According to ML-rev-vdW-DF2, CsNbSI4 (space group #5) has an enthalpy of formation of -0.9 eV atom⁻¹.
According to ML-r2SCAN meta-GGA, Bi3Pt/a-HfO2, with 2 O/nm² at the interface (remark: a learned potential made the glass; this method failed a lab check) has an effective work function of 4.8 eV.
At the ML-r2SCAN with HSE06 band edges level, arsenic replacing oxygen (As_O) in Al2Ge2O7 (space group #15) (remark: further charges may be stable) shows an ε(1+/0) − Ev of 3.0 eV.
At the ML-r2SCAN meta-GGA level, SrLaAgAu (space group #38) shows a compression modulus of 47 GPa.
According to ML-r2SCAN meta-GGA, a neutral vacancy on the calcium sublattice (V_Ca) in Ca2LaZn4Si4 (space group #71) (Ca-rich) has a formation energy of 3.0 eV.
According to ML-r2SCAN meta-GGA, Zn6Si3WO15 (space group #160) has an electron effective mass m* of 1.2 mₑ.
At the ML-r2SCAN+U level, LiVO3 (space group R-3) shows a shear elastic modulus of 47 GPa.
According to ML-r2SCAN with HSE06 band edges, bromine replacing oxygen (Br_O) in LHO (La2Hf2O7) (space group #227) (in the growth limit that most favours this defect) (remark: further charges may be stable) has an energy of defect formation with the Fermi level at the gap centre of 1.2 eV.
According to ML-r2SCAN+rVV10, amorphous SiO2–Al2O3–B2O3 (73.4 mol% SiO2, 21.5 mol% Al2O3, 5.1 mol% B2O3) (remark: a learned potential made the glass) has a Young modulus of 74 GPa.
At the ML-HSE06 hybrid DFT level, Na2SrSnO4 (space group I-42m) shows an estimated band-gap energy of 4.1 eV.
According to ML-r2SCAN meta-GGA, the Pd2B/diamond(111) interface has an interfacial energy γ of 3.6 J m-2.
At the ML-r2SCAN meta-GGA level, Al6MnCu (space group #200) shows a compression modulus of 95 GPa.
At the ML-r2SCAN+U and HSE06 level, CeDy2O4Cl (space group P-1) shows a clamped-ion dielectric permittivity ε(∞) of 3.6.
At the ML-r2SCAN+rVV10 level, amorphous Ta83Co17 oxynitride with 7% N (remark: a learned potential made the glass) shows a mass density ρm of 7.6 g cm⁻³.
According to ML-r2SCAN meta-GGA, the Ti2AlC/ZnO(10-10) interface has an interfacial energy γ of -3.3 J m-2.
According to ML-r2SCAN meta-GGA, VMoNiIr (space group #47) has a Drude plasma frequency of 6.1 eV.
At the ML-r2SCAN meta-GGA level, Y2Au3Zn8Al6 (space group #166) shows an electron-phonon resistivity at 300 K of 19 μΩ·cm.
At the ML-r2SCAN+U level, the (010) surface of CaMoO3 (space group P21/c) (from the bulk band edges) shows an E_vac − E_VBM of 4.3 eV.
At the ML-HSE06 hybrid DFT level, the (110) surface of C24H20GeNa (space group I-42m) (from the bulk band edges) shows an E_vac − E_VBM of 5.6 eV.
According to ML-r2SCAN meta-GGA, a neutral vacancy on the copper sublattice (V_Cu) in La2Pd5Cu5 (space group #47) (Cu-rich) has a formation energy of 1.0 eV.
At the ML model of a dielectric-dependent hybrid + SOC level, the β-(InxGa1−x)2O3 (x = 0.125)/β-Al1.25In0.25Ga0.5O3 interface, coherently strained to (−201)-oriented β-Ga2O3 (remark: this method failed a lab check) shows a valence-band edge of the first layer above that of the second layer of 0.3 eV.
According to ML-r2SCAN meta-GGA, SrBi2NiSe5 (space group #127) has a shear elastic modulus of 20 GPa.
At the ML-r2SCAN meta-GGA level, amorphous SiO2-MgO-Bi2O3 (molar ratio 90.8:7.1:2) (remark: a learned potential made the glass) shows a DC dielectric constant of 4.5.
According to ML-r2SCAN meta-GGA, CaAu2Y (space group #225) has an electron-phonon resistivity at 300 K of 17 μΩ·cm.